In0.5625Ga0.4375As0.875P0.125/GaAsSb (Sb content 75%) interface, strained to InP (001) / ML-HSE06 with spin–orbit coupling (remark: this method failed a lab check) / conduction band discontinuity ΔE_c (positive if higher in the second layer) 0.59 eV
InNbB2O6 (Pmn21, no. 31) / ML-r2SCAN meta-GGA / ε_∞ (r2SCAN) 3.93